Within ML-r2SCAN meta-GGA, a-Ta0.53La0.47O0.81N0.81 (remark: a learned potential made the glass) is found to have a static dielectric constant of 24.9.